Estimates, from a fitted model

ML-estimated energy gap [eV]
triclinic Ca4O45Rb7 (P-1): 2.0
BeCd4O5: 2.6
NaHf2BiO6: 3.4
CsAgS6: 2.3
orthorhombic BaAl2Se2S2 (Cccm): 4.5
Sr10CeP6SeF3: 1.4
Rb0.96Na0.04HgF3: 3.8
Au2Si2O7: 2.8
LiH2(IO3)3: 4.2
Nd0.1Sm0.9AsO3: 3.6
NaZnNbO4: 3.8
SrYAg0.97Cu0.03Te3: 1.5
GaSb0.06As0.94: 1.2
AgBi6BS4O7: 1.6
Tl2Se0.9O0.1: 0.59
MgGeP2: 2.1
Rb1.75K0.25O: 2.5
Rb2SeBr4I2: 1.7
Dy3AlNiO7: 3.8
Sr3MgTa2O9: 4.5
Cs2ZnHg3S8: 2.4
cubic KF0.05Cl0.95 (Fm-3m): 8.4
Sn0.9Cd2.1PO5F: 3.8
NaHgBrO4: 3.7
Zn0.9Cd0.1S: 3.4
V3In(PbO4)3: 2.7
Sr4Br5.52Cl0.48O: 5.9
Rb2SnBr5.68I0.32: 2.5
CsErCdO3: 3.7
Rb2Hg3Se4: 2.0
Cu0.94Fe0.06O: 1.5
KCe0.75La0.25S3: 2.2